Estimated by a model fitted to DFT

## 4H-carborundum, oxygen–vacancy pair moving on the silicon sublattice, +1 charge state
ML-estimated HSE06 results
migration barrier: 7.68 eV